Estimates, from a fitted model

Columns: ML-estimated Debye temperature [K]; ML-estimated bulk modulus [gigapascals]
HfTa₀.₀₈V₁.₉₂Ga₄ intermetallic is 418 135
Ta₂Ni₅Ga₃Fe₂Pb₂ is 254 144
SrMo₀.₉₅Cr₀.₀₅O₃ (strontium molybdenum chromium oxide) is 503 177
FeTaTe₂ (iron tantalum telluride) is 180 45.8
As12Os4Pt is 365 175
Cs₄HgAs₂ (cesium mercury arsenide) is 109 14.6
SrAuRu₀.₈W₀.₂ intermetallic is 185 95
Sc5Br8 is 212 25.4
Mn₂Sb₂S₅ is 231 36.2
LuBaAs₂ (lutetium barium arsenide) is 230 56
CoFe₂ intermetallic is 472 171
AlMgAg intermetallic [P6̄2m] is 326 75
SrTiBi₂ intermetallic is 164 49.9
V₃Re₇ intermetallic [I4̄3m] is 326 329
CeSbPt is 225 96
NbReGe (niobium rhenium germanide) is 317 232
Zr9Zn2P4 is 370 132
Hf5P2C is 312 172
AsReGe is 373 177
Lu₂InIr₂ intermetallic is 209 137
Nb0.4V0.6C is 864 291
Eu₂Si₃Pt₈ is 233 163
Cu2FeNb is 357 173
Sm₂Y₆Mg₃Cu₃O₁₈ is 463 138
Zn8BRh4 is 325 142
Ba₃W₄O₁₂ (barium tungsten oxide) is 409 165
YbTeP₃ [Pbcm] is 246 56
EuNiFeAs2 is 235 53
Ge₂Pd is 257 118
LaOs₄Bi₁₂ intermetallic is 168 81
LaNbOV is 283 116
Ta₀.₀₃Nb₂.₉₇Ge (tantalum niobium germanide) is 302 171